# Learned estimates of DFT results

Al3 Bi1 N2 in Pmma by ML-r2SCAN → net moment 0.00 μB per atom